formula, symmetry, theory, remark, top optical phonon [cm⁻¹]
BTaO4, C2/m, ML-r2SCAN, without LO-TO splitting, 1155
AlSiIr2Rh4, Pnnn, ML-r2SCAN, without LO-TO splitting, 358